Within ML-r2SCAN+rVV10, Sr5PbP2 (space group #140) is found to have a maximum plasma energy ħω_p of 0.3 eV.

La2AuTe (space group Cmcm) was studied in ML-r2SCAN+rVV10, where its maximum plasma energy ħω_p equals 3.4 eV.

BaCoSnP (space group R3) was studied in ML-r2SCAN+rVV10, where its maximum plasma energy ħω_p equals 2.1 eV.

Ba3YRu2O9 (space group #164) was studied in ML-r2SCAN, where its maximum plasma energy ħω_p equals 1.7 eV.

SrNiIrGe2 (space group I-4m2) was studied in ML-r2SCAN, where its maximum plasma energy ħω_p equals 4.4 eV.

ScMgNiGe2 (space group #119) was studied in ML-r2SCAN, where its maximum plasma energy ħω_p equals 3.9 eV.

Within ML-r2SCAN, Pt2AgAu (space group #160) is found to have a maximum plasma energy ħω_p of 7.5 eV.

Sr5Sb2Zn (space group #42) was studied in ML-r2SCAN, where its maximum plasma energy ħω_p equals 1.5 eV.

TaMnGa (space group Pmma) was studied in ML-r2SCAN, where its maximum plasma energy ħω_p equals 2.8 eV.

Within ML-r2SCAN, Y2Ni2Au (space group P4/mbm) is found to have a maximum plasma energy ħω_p of 4.3 eV.

La6CuIn5 (space group #65) was studied in ML-r2SCAN, where its maximum plasma energy ħω_p equals 2.6 eV.

Within ML-r2SCAN, Ti9Bi2Ag (space group #3) is found to have a maximum plasma energy ħω_p of 1.5 eV.

Within ML-r2SCAN, Sc6Cr3Ni3Ag9Rh2 (space group #1) is found to have a maximum plasma energy ħω_p of 2.8 eV.

La2CuAg16 (space group #160) was studied in ML-r2SCAN, where its maximum plasma energy ħω_p equals 4.0 eV.

Within ML-r2SCAN, Au4Al3Sn (space group #25) is found to have a maximum plasma energy ħω_p of 7.0 eV.

Within ML-r2SCAN, Zn6Ga5Bi (space group #121) is found to have a maximum plasma energy ħω_p of 6.2 eV.

Within ML-r2SCAN, ScPt2Mg4 (space group #166) is found to have a maximum plasma energy ħω_p of 5.0 eV.

Within ML-r2SCAN, Mg3Ir2Tl (space group Cmmm) is found to have a maximum plasma energy ħω_p of 6.3 eV.

Pd3Ni2In3 (space group #71) was studied in ML-r2SCAN, where its maximum plasma energy ħω_p equals 5.6 eV.

Rb3TlMn2Cl9 (space group P-3m1) was studied in ML-r2SCAN+U+rVV10, where its maximum plasma energy ħω_p equals 1.3 eV.

Sc12PdAg3 (space group #123) was studied in ML-r2SCAN, where its maximum plasma energy ħω_p equals 2.1 eV.

ScZrZnPt (space group P4mm) was studied in ML-r2SCAN, where its maximum plasma energy ħω_p equals 4.2 eV.

Nb10Al6P (space group #162) was studied in ML-r2SCAN, where its maximum plasma energy ħω_p equals 3.3 eV.

La2CoSi2 (space group C2/m) was studied in ML-r2SCAN, where its maximum plasma energy ħω_p equals 1.8 eV.

LaCu12 (space group #139) was studied in ML-r2SCAN, where its maximum plasma energy ħω_p equals 4.7 eV.

Ti4AlSi7 (space group I-4m2) was studied in ML-r2SCAN, where its maximum plasma energy ħω_p equals 2.9 eV.

Mg9Al5Pd10 (space group P1) was studied in ML-r2SCAN, where its maximum plasma energy ħω_p equals 5.0 eV.

Within ML-r2SCAN, Ti3PdPt2ZnGe2 (space group #38) is found to have a maximum plasma energy ħω_p of 3.1 eV.

Within ML-r2SCAN, ZrAl6In2Fe3Co4 (space group #74) is found to have a maximum plasma energy ħω_p of 2.7 eV.

GdTiO (space group #129) was studied in ML-r2SCAN, where its maximum plasma energy ħω_p equals 3.1 eV.

Within ML-r2SCAN, PtCr2Rh5 (space group #139) is found to have a maximum plasma energy ħω_p of 6.5 eV.

ZrCuFeSn (space group #166) was studied in ML-r2SCAN, where its maximum plasma energy ħω_p equals 3.0 eV.